monoclinic intermetallic Ta3Zn2Al4 (space group C2/m) by ML-r2SCAN -> crystal binding energy relative to isolated atoms 4.79 eV atom⁻¹
tetragonal GaMn3N5 (gallium manganese nitride) (space group P4/nmm) by ML-r2SCAN -> crystal binding energy relative to isolated atoms 4.34 eV atom⁻¹
rhombohedral BaInNbO6Si (space group R3m) by ML-r²SCAN+rVV10 -> crystal binding energy relative to isolated atoms 6.12 eV atom⁻¹
orthorhombic Hf4RhO3 (hafnium rhodium oxide) (space group Cmmm) by ML-r2SCAN -> crystal binding energy relative to isolated atoms 7.22 eV atom⁻¹
HfTiO4 (space group Pnc2) by ML-r2SCAN -> crystal binding energy relative to isolated atoms 7.30 eV atom⁻¹
monoclinic Y2IrSi3 (yttrium iridium silicide) (space group Cm) by ML-r2SCAN -> crystal binding energy relative to isolated atoms 5.80 eV atom⁻¹
tetragonal As2Be4KP (space group P4/mmm) by ML-r²SCAN+rVV10 -> crystal binding energy relative to isolated atoms 3.68 eV atom⁻¹
tetragonal K2Ni2H5 (potassium nickel hydride) (space group P4/mmm) by ML-r2SCAN -> crystal binding energy relative to isolated atoms 2.69 eV atom⁻¹
Cs6SnGe2S9 (space group I-4m2) by ML-r²SCAN+rVV10 -> crystal binding energy relative to isolated atoms 3.59 eV atom⁻¹
monoclinic Cs2O4Sc3Se6 (space group C2/m) by ML-r²SCAN+rVV10 -> crystal binding energy relative to isolated atoms 4.84 eV atom⁻¹
orthorhombic K2PuO3 (potassium plutonium oxide) (space group Cmc21) by ML-r2SCAN -> crystal binding energy relative to isolated atoms 4.78 eV atom⁻¹
tetragonal Ca2PdOs4Sb3 (calcium palladium osmium antimonide) (space group P-4m2) by ML-r2SCAN -> crystal binding energy relative to isolated atoms 4.98 eV atom⁻¹
Ca2Zn2As2Se (space group R-3m) by ML-r2SCAN -> crystal binding energy relative to isolated atoms 3.43 eV atom⁻¹
orthorhombic GeMoSe2SiTa (space group Pnma) by ML-r2SCAN -> crystal binding energy relative to isolated atoms 5.08 eV atom⁻¹
tetragonal Li2CaSnSe4 (lithium calcium tin selenide) (space group I-42m) by ML-r²SCAN+rVV10 -> crystal binding energy relative to isolated atoms 3.74 eV atom⁻¹
triclinic GdH2S4Y (space group P1) by ML-r2SCAN -> crystal binding energy relative to isolated atoms 4.59 eV atom⁻¹
orthorhombic intermetallic Sr2MnTaBi4 (space group Amm2) by ML-r²SCAN+rVV10 -> crystal binding energy relative to isolated atoms 3.57 eV atom⁻¹
rhombohedral ordered CuTe0.75Se0.25 (space group R3m) by ML-r²SCAN+rVV10 -> crystal binding energy relative to isolated atoms 3.40 eV atom⁻¹
monoclinic ordered HgGe0.5Si0.5P2 (space group C2) by ML-r2SCAN -> crystal binding energy relative to isolated atoms 2.94 eV atom⁻¹
C6O3N6 (space group P212121) by ML-r²SCAN+rVV10 -> crystal binding energy relative to isolated atoms 5.48 eV atom⁻¹
tetragonal AsBMg2N4 (space group I-4) by ML-r2SCAN -> crystal binding energy relative to isolated atoms 4.68 eV atom⁻¹
hexagonal MgTa5N6 (magnesium tantalum nitride) (space group P63/mmc) by ML-r2SCAN -> crystal binding energy relative to isolated atoms 7.20 eV atom⁻¹
monoclinic Mg3V4O12 (magnesium vanadium oxide) (space group P21) by ML-r2SCAN -> crystal binding energy relative to isolated atoms 5.77 eV atom⁻¹
rhombohedral Ba2CdO6Se (space group R-3) by ML-r2SCAN -> crystal binding energy relative to isolated atoms 4.43 eV atom⁻¹